Task: estimate the ML-r²SCAN+rVV10 result for KCrAs2Te7 (C2).
Answer: hole effective mass mh* 0.97 m_e

Task: estimate the ML-r²SCAN+U result for MgMnSc2O6 (magnesium manganese scandium oxide) (R-3).
Answer: hole effective mass mh* 2.66 m_e

Task: estimate the ML-r²SCAN+rVV10 result for Mg4Zn8Te9Se3 (C2).
Answer: hole effective mass mh* 0.68 m_e

Task: estimate the ML-r²SCAN+U result for MgTiV4O12 (magnesium titanium vanadium oxide) (P2).
Answer: hole effective mass mh* 11.0 m_e

Task: estimate the ML-r2SCAN meta-GGA result for Rb2TlCrF6 (Fm-3m).
Answer: hole effective mass mh* 11.5 m_e

Task: estimate the ML-r2SCAN meta-GGA result for BaY6Si3B6O24F2 (P3m1).
Answer: hole effective mass mh* 13.1 m_e

Task: estimate the ML-r²SCAN+U result for Pu2ISbO6 (R3).
Answer: hole effective mass mh* 5.7 m_e

Task: estimate the ML-r2SCAN meta-GGA result for Na5RuSO8 (P1).
Answer: hole effective mass mh* 24.1 m_e

Task: estimate the ML-r²SCAN+rVV10 result for the Cs-Rb-Sn compound CsRbSn4 (I4_1/amd).
Answer: hole effective mass mh* 0.41 m_e

Q: What does ML-r²SCAN+rVV10 give for BiGeC2NH8S4 (P21)?
A: The hole effective mass mh* is 2.07 m_e.

Q: What does ML-r²SCAN+rVV10 give for AlZn4In7Sn4N16 (I-42m)?
A: The hole effective mass mh* is 1.17 m_e.

Task: estimate the ML-r2SCAN meta-GGA result for RaSn(PO4)2 (C2/m).
Answer: hole effective mass mh* 2.64 m_e

Task: estimate the ML-r²SCAN+rVV10 result for Ba2TiHgBr9 (barium titanium mercury bromide) (R32).
Answer: hole effective mass mh* 12.3 m_e

Q: What does ML-r²SCAN+rVV10 give for C7H7N5O2S (P-1)?
A: The hole effective mass mh* is 7.5 m_e.

Task: estimate the ML-r2SCAN meta-GGA result for K3AlTe3 (potassium aluminum telluride) (P2_1/c).
Answer: hole effective mass mh* 3.3 m_e

Q: What does ML-r2SCAN meta-GGA give for TlC4O2F2 (P-1)?
A: The hole effective mass mh* is 3.5 m_e.